Machine-learning estimates, not calculations

calcium manganite (010)/rubidium tetrafluoroaluminate (001) junction by ML-r2SCAN+rVV10 -> interfacial work of separation 0.59 J/m2
Pm-3m BaZrO3(110) on Pm-3m CsCl(110) by ML-r2SCAN+rVV10 -> interfacial work of separation 0.81 J/m2
copper aluminum ditelluride (001)/LiRhO$_{2}$(10$\bar{1}$4) junction by ML-r2SCAN+rVV10 -> interfacial work of separation 0.66 J/m2
chromium monoboride (010)/titanium monoxide (201) junction by ML-r2SCAN+rVV10 -> interfacial work of separation 4.12 J/m2
Fe$_{3}$Al$_{2}$Si$_{4}$(010)/MgAg(100) junction by ML-r2SCAN+rVV10 -> interfacial work of separation 2.37 J/m2
nickel subsulfide (10$\bar{1}$1)/silver gallium sulfide (110) junction by ML-r2SCAN+rVV10 (remark: this method failed a lab check: work of separation) -> interfacial work of separation 0.8 J/m2
TiRe(110)/tantalum diboride (10$\bar{1}$1) junction by ML-r2SCAN+rVV10 -> interfacial work of separation 4.95 J/m2
I4/mmm In(001) on I41/a CaMoO4(001) by ML-r2SCAN+rVV10 (remark: this method failed a lab check: work of separation) -> interfacial work of separation 0.4 J/m2
ruthenium aluminide (100)/silver oxide (100) junction by ML-r2SCAN+rVV10 (remark: this method failed a lab check: work of separation) -> interfacial work of separation 3.97 J/m2
hexagonal yttrium disilicide (10$\bar{1}$0)/Ti$_{2}$GaC(0001) junction by ML-r2SCAN+rVV10 -> interfacial work of separation 3.62 J/m2
NbIr$_{3}$(110)/magnesium fluoride (100) junction by ML-r2SCAN+rVV10 (remark: this method failed a lab check: work of separation) -> interfacial work of separation 0.82 J/m2
Cu$_{3}$Sn(100)/PdHg(101) junction by ML-r2SCAN+rVV10 -> interfacial work of separation 2.18 J/m2
tetragonal yttrium disilicide (001)/zinc aluminum telluride (100) junction by ML-r2SCAN+rVV10 (remark: this method failed a lab check: work of separation) -> interfacial work of separation 0.3 J/m2
titanium hydride (112)/PrMg$_{2}$(100) junction by ML-r2SCAN+rVV10 -> interfacial work of separation 1.8 J/m2
aluminum(100)/cadmium bromide (0001) junction by ML-r2SCAN+rVV10 (remark: this method failed a lab check: work of separation) -> interfacial work of separation 0.22 J/m2
gallium(001)/LaRh$_{2}$(100) junction by ML-r2SCAN+rVV10 -> interfacial work of separation 3.21 J/m2
PaAs$_{2}$(001)/Sr$_{3}$Ti$_{2}$O$_{7}$(001) junction by ML-r2SCAN+rVV10 (remark: this method failed a lab check: work of separation) -> interfacial work of separation 1.14 J/m2
Al$_{5}$C$_{3}$N(0001)/silver cobalt oxide (0001) junction by ML-r2SCAN+rVV10 -> interfacial work of separation 1.85 J/m2
thorium monophosphide (100)/cobalt aluminide (100) junction by ML-r2SCAN+rVV10 -> interfacial work of separation 4.52 J/m2
zirconium monogermanide (001)/Ni$_{3}$Sn$_{4}$(100) junction by ML-r2SCAN+rVV10 -> interfacial work of separation 2.65 J/m2
bismuth ruthenate (110)/strontium fluoride (110) junction by ML-r2SCAN+rVV10 (remark: this method failed a lab check: work of separation) -> interfacial work of separation 0.82 J/m2
silicon(110)/nickel oxide (100) junction by ML-r2SCAN+rVV10 -> interfacial work of separation 1.2 J/m2
barium bromide (001)/lead bromide (001) junction by ML-r2SCAN+rVV10 -> interfacial work of separation 0.59 J/m2
P21/c Co2Al9(001) on R-3m Ti8C5(01-12) by ML-r2SCAN+rVV10 -> interfacial work of separation 3.22 J/m2